{"formula": "Ge3 S1 Zn3", "sg": "No. 227", "xc": "ML-r²SCAN", "stiffness coefficient c11 [GPa]": 116}
{"formula": "C3H4F2CuN2S", "sg": "No. 14", "xc": "ML-r²SCAN+rVV10", "stiffness coefficient c11 [GPa]": 44}
{"formula": "Al2 Nb5 W1", "sg": "No. 139", "xc": "ML-r²SCAN", "stiffness coefficient c11 [GPa]": 259}
{"formula": "Al3 Ga3 Y4 Zr2", "sg": "No. 11", "xc": "ML-r²SCAN", "stiffness coefficient c11 [GPa]": 140}
{"formula": "Ba2 K1 Mg4 Mn7 O6 Y16", "sg": "No. 229", "xc": "ML-r²SCAN+U", "stiffness coefficient c11 [GPa]": 106}
{"formula": "ZrZn11Ag", "sg": "C2/m", "xc": "ML-r²SCAN", "stiffness coefficient c11 [GPa]": 189}
{"formula": "Ag2 Nb2 Th1", "sg": "No. 71", "xc": "ML-r²SCAN", "stiffness coefficient c11 [GPa]": 161}
{"formula": "Mo2 O9 V1", "sg": "No. 36", "xc": "ML-r²SCAN+U+rVV10 and HSE06", "stiffness coefficient c11 [GPa]": 186}